Surrogate-model predictions

| Compound | Theory | Remark | Work of separation W_sep [J/m²] |
|---|---|---|---|
| P-3m1 PtSe2(0001) on Fm-3m PtIn2(111) | ML-predicted r²SCAN+rVV10 | - | 0.7 |
| F-43m ZnTe(100) on I41/amd BaCu2O2(001) | ML-predicted r²SCAN+rVV10 | - | 1 |
| cubic Mo3Si (100) on top of CrB-type NiB (010) | ML-predicted r²SCAN+rVV10 | - | 3.7 |
| Fd-3m PrPt2(100) on Pmc21 AlInN2(100) [wurtzite (11-20)] | ML-predicted r²SCAN+rVV10 | this method failed a lab check: work of separation | 2.9 |
| PdCoO2 (01−12) (delafossite structure) covered by CuAu (101) | ML-predicted r²SCAN+rVV10 | this method has passed no lab check, and failed one on pairs that react | 1.8 |
| Zr-terminated CaZrO3 (010) (orthorhombic perovskite structure) covered by Ni (111) | ML-predicted r²SCAN+rVV10 | this method failed a lab check: a work of adhesion's change between two substrates | 1.6 |
| cubic YSb (100) on top of trigonal SrMg2As2 (0001) | ML-predicted r²SCAN+rVV10 | this method failed a lab check: work of separation | 0.7 |
| monoclinic NdSe2 (100) on top of rock-salt KF (100) | ML-predicted r²SCAN+rVV10 | - | 0.4 |
| hexagonal V2AlC (0001) on top of TiSi2-type RuAl2 (111) | ML-predicted r²SCAN+rVV10 | this method failed a lab check: work of separation | 3.6 |
| TiSi2 (010) [Cmcm] on top of bcc Na (110) | ML-predicted r²SCAN+rVV10 | - | 1.5 |
| C40 TaGe2 (0001) on top of hexagonal AuSn (10-10) | ML-predicted r²SCAN+rVV10 | - | 1.7 |
| tetragonal TaP (101) on top of cubic TbHg (110) | ML-predicted r²SCAN+rVV10 | - | 2.7 |
| cubic Ge (111) on top of tetragonal LaOF (101) | ML-predicted r²SCAN+rVV10 | - | 1.2 |
| orthorhombic Cu3Sn (021) on top of olivine-type BeAl2O4 (100) | ML-predicted r²SCAN+rVV10 | this method failed a lab check: work of separation | 1.4 |
| hexagonal Be (0001) on top of AlB2-type YSi2 (10-11) | ML-predicted r²SCAN+rVV10 | - | 1.9 |
| PbF2 (111) (fluorite structure) covered by Ir (001) | ML-predicted r²SCAN+rVV10 | this method failed a lab check: a work of adhesion's change between two substrates | 1 |
| P4/nmm ZrSiSe(001) on Fm-3m CrN(100) | ML-predicted r²SCAN+rVV10 | this method failed a lab check: work of separation | 0.7 |
| α-V2C (110) on top of fcc Pb (110) | ML-predicted r²SCAN+rVV10 | - | 3.1 |
| rock-salt LiI (100) on top of cubic OsSi (100) | ML-predicted r²SCAN+rVV10 | - | 1 |
| hexagonal Ho (0001) on top of MAX-phase Ti2AlN (0001) | ML-predicted r²SCAN+rVV10 | - | 3.4 |
| cubic BP (110) on top of trigonal ZrS2 (0001) | ML-predicted r²SCAN+rVV10 | - | 0.3 |
| tetragonal Ta5Si3 (110) on top of rhombohedral RbSmO2 (10-14) | ML-predicted r²SCAN+rVV10 | this method failed a lab check: work of separation | 1.6 |
| Pm-3m CuAu3(100) on P4/mbm Ta3B2(100) | ML-predicted r²SCAN+rVV10 | - | 3.9 |
| Fd-3m YRh2(111) on Pm-3m NdB6(111) | ML-predicted r²SCAN+rVV10 | - | 2.7 |
| cubic BaSnO3 (100) on top of rock-salt LiI (100) | ML-predicted r²SCAN+rVV10 | - | 1.2 |
| orthorhombic ScSi (010) on top of chalcopyrite MgGeAs2 (100) | ML-predicted r²SCAN+rVV10 | this method failed a lab check: work of separation | 1.8 |
| hexagonal Tc (0001) on top of orthorhombic Nb3B4 (001) | ML-predicted r²SCAN+rVV10 | - | 4.9 |
| orthorhombic YGe3 (010) on top of tetragonal CuInSe2 (101) | ML-predicted r²SCAN+rVV10 | this method failed a lab check: work of separation | 1.8 |
| B2 TiRe (100) on top of bcc Ta (110) | ML-predicted r²SCAN+rVV10 | - | 5.8 |
| tetragonal W5Si3 (100) on top of cubic Ca3BiN (100) | ML-predicted r²SCAN+rVV10 | this method failed a lab check: work of separation | 2.4 |
| Fm-3m MnS(100) on I-42d CuAlS2(101) | ML-predicted r²SCAN+rVV10 | - | 0.6 |
| I4/mmm Pt2Si(101) on R-3m KSmS2(10-14) | ML-predicted r²SCAN+rVV10 | this method failed a lab check: work of separation | 1 |